{"formula": "PdGa2S4", "sg": "P2/c", "case": "(101) surface", "xc": "ML-DFT-r2SCAN", "surface energy [J/m²]": 0.3}
{"formula": "Dy on CdTe(110)", "xc": "ML-DFT-r2SCAN", "interface energy [J/m²]": -2.0}
{"formula": "orthorhombic Pt2IO6F", "sg": "Imma", "xc": "ML-GW (G0W0@HSE06)", "predicted band gap [eV]": 2.5}
{"formula": "monoclinic Mo5O6(131) surface", "sg": "C2/m", "xc": "ML-BEEF-vdW, on RPBE's structures", "adsorption energy of H by BEEF-vdW [eV]": -0.4}
{"formula": "ZrW2/3C-SiC(001)", "xc": "ML-r²SCAN with HSE06 band edges", "remark": "this method failed a lab check", "electron barrier [eV]": 0.4}
{"formula": "Co0.51B0.44Te0.05 glass", "xc": "ML-DFT-r2SCAN", "remark": "a learned potential made the glass", "formation energy [eV/atom]": 0.0}
{"formula": "Nb0.2Sb0.34Se0.46 glass", "xc": "ML-r²SCAN+rVV10", "remark": "a learned potential made the glass", "formation energy [eV/atom]": -0.4}
{"formula": "triclinic K2Ge2TaNbO10", "sg": "P-1", "xc": "ML-DFT-r2SCAN", "energy of formation [eV per atom]": -2.5}
{"formula": "monoclinic Mg4Zn3O7", "sg": "C2/m", "xc": "ML-DFT-r2SCAN", "electronic permittivity": 3.6}
{"formula": "Ag3Pt on a-HfO2", "xc": "ML-DFT-r2SCAN", "remark": "a learned potential made the glass; this method failed a lab check", "effective work function [eV]": 4.3}
{"formula": "In0.62Zn0.38O1.31 glass", "xc": "ML-DFT-r2SCAN", "remark": "a learned potential made the glass", "static dielectric constant": 15}
{"formula": "Mg0.72Al0.28O1.14 glass", "xc": "an ML model of a learned potential", "density [g/cm³]": 2.9}
{"formula": "Na2WO4·Cl2O", "sg": "P21", "xc": "ML-DFT-r2SCAN", "shear modulus [GPa]": 11}
{"formula": "Co3NiPt4", "sg": "P4mm", "case": "(113) surface", "xc": "ML-DFT-r2SCAN", "surface energy [J/m²]": 1.9}
{"formula": "monoclinic CaLaCoTiO6", "sg": "Pc", "case": "neutral V_O center, O-rich", "xc": "ML-r²SCAN+U", "defect formation energy [eV]": 4.0}
{"formula": "monoclinic GaSO3Cl2F(10-1) surface", "sg": "Cm", "xc": "ML-DFT-r2SCAN", "ionization potential [eV]": 8.5}
{"formula": "tetragonal Ag3PS4(100) surface", "sg": "P-421c", "xc": "ML-r²SCAN+rVV10", "surface energy [J/m²]": 0.4}
{"formula": "amorphous Al0.6In0.4O1.29N0.14 on InGaP2", "xc": "ML-r²SCAN with hybrid band edges", "remark": "a learned potential made the glass; this method failed a lab check", "electron barrier [eV]": 0.0}
{"formula": "tetragonal HfNb6SnO2(110) surface", "sg": "P41", "xc": "ML-DFT-r2SCAN", "work function [eV]": 3.8}
{"formula": "triclinic Hf3(AsO4)4(O2)2(010) surface", "sg": "P-1", "xc": "ML-DFT-r2SCAN", "surface energy [J/m²]": 0.5}
{"formula": "orthorhombic Ca2ZnP2", "sg": "Cmc21", "case": "Zn_P center", "xc": "ML-r²SCAN with HSE06 band edges", "remark": "further charges may be stable", "transition level above valence band (0/-1) [eV]": 1.0}
{"formula": "GaAs/In0.25Al0.75As0.6875Sb0.3125 interface, (110) orientation, at the in-plane lattice constant of GaSb", "xc": "ML-HSE06 + SOC", "remark": "this method failed a lab check", "hole barrier from the first layer into the second [eV]": 0.2}
{"formula": "SnS monolayer in contact with Zn(10-10)", "xc": "ML-r²SCAN+rVV10 with HSE06 band edges", "remark": "this method failed a lab check", "electron barrier [eV]": 0.9}
{"formula": "tetragonal Y2Ge2O7(100)/hexagonal K3As(10-11) heterostructure", "xc": "ML-r²SCAN+rVV10 with HSE06 band edges", "valence offset (film less substrate) [eV]": -4.3}
{"formula": "triclinic CaMg3Ta4Fe4Mo12O56", "sg": "P1", "xc": "ML-HSE06, on the structure from r²SCAN+U", "electronic permittivity": 3.6}
{"formula": "monoclinic Sn3GeS8", "sg": "P2/m", "case": "Fe_Ge center", "xc": "ML-r²SCAN with HSE06 band edges", "remark": "further charges may be stable", "transition level above valence band (0/-1) [eV]": 1.2}
{"formula": "a-Zr0.7Ge0.3O2 on top of GaN", "xc": "ML-r²SCAN with hybrid band edges", "remark": "a learned potential made the glass; this method failed a lab check", "electron barrier [eV]": 1.6}
{"formula": "SrGa2Pt", "sg": "Cmcm", "xc": "ML-PBEsol + SOC", "resistivity at 300 K [μΩ cm]": 25}
{"formula": "NaLaS2", "sg": "Imm2", "case": "Mg on La's site", "xc": "ML-DD-RSH-CAM", "remark": "further charges may be stable", "transition level above valence band (+1/0) [eV]": 1.0}
{"formula": "hexagonal WTaF6", "sg": "P63/mmc", "xc": "ML-DFT-r2SCAN", "energy of formation [eV per atom]": -2.8}
{"formula": "Zn0.38Ge0.38W0.24O1.86 glass", "xc": "ML-r²SCAN+rVV10", "remark": "a learned potential made the glass", "density [g/cm³]": 5.3}
{"formula": "Sn6Au17Al7", "sg": "Fm-3m", "case": "neutral Au vacancy, Au-rich", "xc": "ML-DFT-r2SCAN", "defect formation energy [eV]": 0.3}